the cubic KCl (100)/tetragonal HgCdTe2 (001) [zincblende (100)] interface was studied in ML-r2SCAN+rVV10 with HSE06 band edges, where its CBO (KCl − HgCdTe2) equals 3.5 eV.
Within ML-r2SCAN+rVV10, TlPbPS4 [Pnma] is found to have a heat capacity per unit mass at constant volume and 298 K of 0.27 J/g·K.
Sr4Te3SeO12 [R3m] was studied in ML-r2SCAN, where its vibrational free energy F_vib at T = 600 K equals -87 meV per atom.
Mn2CoTeO6 [P-1] was studied in ML-r2SCAN, where its vibrational free energy F_vib at T = 50 K equals 64 meV per atom.